Every entry in this file is a machine-learned estimate of what the listed functional would return, not a calculated or measured result. Some random noise has been added.

The segregation energy (dopant energy at the best interface site minus that inside the semiconductor) obtained with ML-r²SCAN for In substituting for Si sitting between the Zr<sub>3</sub>Au film and the silicon(110) surface (remark: an idealized interface) is about -1.44 eV.
The dopant segregation energy (positive if the dopant prefers the semiconductor interior to every interface site) for an interface between dinickel silicide (Co2Si type) and germanium(111) containing the F_i defect (remark: an idealized interface), according to ML-r²SCAN, is -1.1 eV.
Density functional theory with ML-r²SCAN puts the segregation energy per dopant atom for one Ag atom in an interstitial position placed at the TiPt<sub>3</sub>-on-silicon(110) interface (remark: an idealized interface) at about -2.07 eV.
In the case of Bi substituting for Si located at the SiGe(110)/TiRh<sub>3</sub> boundary (remark: an idealized interface), the segregation energy from ML-r²SCAN is -1.8 eV.
According to ML-r²SCAN, the best-site segregation energy (interface minus semiconductor interior) for the vanadium/SiGe(110) interface with interstitial vanadium (remark: an idealized interface) equals -2.5 eV.
For a system consisting of substitutional Zn on the Si site at the interface that silicon(110) forms with TaIr<sub>3</sub> (remark: an idealized interface), the ML-r²SCAN segregation energy (dopant energy at the best interface site minus that inside the semiconductor) is -2.4 eV.
Q: What is the ML-r²SCAN interfacial dopant segregation energy for the Se_Si substitutional defect at the SiGe(001) face beneath a layer of WIr (remark: an idealized interface)? A: -2.29 eV.
Checked the ML-r²SCAN energy of segregation (dopant at the optimal interface site minus dopant in the semiconductor) for one N atom in an interstitial position at the silicon(001) face beneath a layer of hafnium oxide (remark: an idealized interface; a learned potential made the glass) and got -1.3 eV.
Next is an interstitial Ta atom at the plane of contact between ZrGa<sub>2</sub> and germanium(001) (remark: an idealized interface), where ML-r²SCAN puts the segregation energy at about -3.53 eV.
